These calculated values have been blurred a little, so none is exact

formula	symmetry	system	theory	remark	result
m-hafnia	-	Mg-on-Hf substitution adjacent to a S-on-O substitution (Mg_Hf–S_O)	approximate hybrid DFT (HSE06)	-	(0/2-) thermodynamic transition level above the valence band edge 2.8 eV
monoclinic zirconium dioxide	P2₁/c	N-on-O substitution adjacent to a Nb-on-Zr substitution (N_O–Nb_Zr)	approximate hybrid DFT (HSE06)	-	(-/2-) thermodynamic transition level above the valence band edge 4.71 eV
4H-silicon carbide	-	vacancy on the C sublattice (V_C)	approximate hybrid DFT (HSE06)	-	(2+/+) thermodynamic transition level above the valence band edge 2.11 eV
ordered Hf₀.₅Zr₀.₅O₂	Pc	La-on-Zr substitution adjacent to a Mg-on-Hf substitution (La_Zr–Mg_Hf), modeled as an ordered alloy	approximate hybrid DFT (HSE06)	the host may rearrange around La_Zr–Mg_Hf(+1); the host may rearrange around La_Zr–Mg_Hf(0)	(+/0) thermodynamic transition level above the valence band edge 0.59 eV
β-Ga2O3	C2/m	Zr on Ga's site next to interstitial O	approximate hybrid DFT (HSE06)	-	(2+/+) thermodynamic transition level above the valence band edge 0.94 eV